Machine-learning estimates, not calculations

When hexagonal VB$_{2}$(10$\bar{1}$1)/orthorhombic Ag$_{2}$SO$_{4}$(011) is calculated with estimated r2SCAN+rVV10 (remark: this method failed a lab check: work of separation), the work of separation is 1.22 J/m².
When TaN(11$\bar{2}$0) (P$\bar{6}$m2)/cubic GaSb(111)B is calculated with estimated r2SCAN+rVV10 (remark: this method failed a lab check: work of separation), the work of separation is 2.17 J/m².
We ran estimated r2SCAN+rVV10 on Cmcm HfGe2(010) on P6/mmm LaCu2(10-11) and found that its work of separation is 2.62 J/m².
When Pmmn Cu3Al(001) on P-3m1 PdTe2(0001) is calculated with estimated r2SCAN+rVV10, the work of separation is 1.41 J/m².
When NaCl-type ThSe(100)/cubic LuMg(100) is calculated with estimated r2SCAN+rVV10, the work of separation is 1.53 J/m².
We ran estimated r2SCAN+rVV10 on tetragonal TiAl$_{3}$(001)/hexagonal VP(10$\bar{1}$0) and found that its work of separation is 3.33 J/m².
We ran estimated r2SCAN+rVV10 on hexagonal Co(10$\bar{1}$0)/cubic TaC(100) and found that its work of separation is 2.78 J/m².
When P63/mmc AuSn(10-11) on P42/mnm RuO2(110) is calculated with estimated r2SCAN+rVV10, the work of separation is 1.75 J/m².
When β-Mo$_{2}$N(100)/hexagonal Co(10$\bar{1}$0) is calculated with estimated r2SCAN+rVV10, the work of separation is 3.57 J/m².
When Pnma TiB(001) on P-3m1 CaMg2Sb2(0001) is calculated with estimated r2SCAN+rVV10 (remark: this method failed a lab check: work of separation), the work of separation is 1.84 J/m².
We ran estimated r2SCAN+rVV10 on hexagonal HfB$_{2}$(0001)/bcc Li(111) and found that its work of separation is 3.62 J/m².
When bcc V(111)/hexagonal LaSeF(0001) is calculated with estimated r2SCAN+rVV10 (remark: this method failed a lab check: work of separation), the work of separation is 1.44 J/m².
When Pnma PtSi(101) on Fm-3m Ir(100) is calculated with estimated r2SCAN+rVV10, the work of separation is 4.27 J/m².
When CuPd(110) on LiNbO$_{3}$(11$\bar{2}$0) is calculated with estimated r2SCAN+rVV10 (remark: this method failed a lab check: a work of adhesion's change between two substrates), the work of separation is 0.94 J/m².
When Pm-3n V3Sb(100) on P63/m Nb3S4(11-20) is calculated with estimated r2SCAN+rVV10, the work of separation is 2.06 J/m².
When TiSi$_{2}$(021) (Cmcm)/fcc Ac(110) is calculated with estimated r2SCAN+rVV10, the work of separation is 2.25 J/m².